Within ML-r2SCAN, Sc2TaPt [P4/mmm] is found to have a Debye temperature of 279 K.

monoclinic ordered La$_{2}$SbTe$_{0.5}$Se$_{0.5}$ [P2/m, monoclinic] was studied in ML-r2SCAN, where its Debye temperature equals 236 K.

Within ML-r2SCAN, monoclinic NiCaBa [P2$_{1}$/m, monoclinic] is found to have a Debye temperature of 141 K.

Within ML-r²SCAN+rVV10, orthorhombic PtPdCa$_{6}$ [Amm2, orthorhombic] is found to have a Debye temperature of 211 K.